Approximate values from a learned model for known or invented materials (not first-principles results):

At the ML-r2SCAN level, NaNO2 (P21/c) (remark: without LO-TO splitting) shows a highest-frequency Γ mode without LO–TO splitting of 1414 1/cm.

According to ML-r2SCAN+rVV10, CaH7NO6Sn7 (C2/c, no. 15) (remark: without LO-TO splitting) has a highest-frequency Γ mode without LO–TO splitting of 3185 1/cm.